Mg2Pt2Sn (Immm) by ML-DFT-r2SCAN → phonon-limited resistivity at 300 K 11.6 μΩ cm